Learned estimates of DFT results for known or invented materials

compound	space group	system	theory	ΔE_f [eV]
Sn(NO3)4	P21/c	neutral O vacancy, O-rich	ML-r²SCAN+rVV10	0.87